Surrogate-model predictions

Cmcm Y3Ge4(001) on R-3 CaSnO3(01-12) by ML-estimated r2SCAN+rVV10 (remark: this method failed a lab check: work of separation) → work of separation 2.22 J/m²
ThRh3(110) [Pm-3m] grown on Zr5Si3(10-10) [P63/mcm] by ML-estimated r2SCAN+rVV10 → work of separation 5.41 J/m²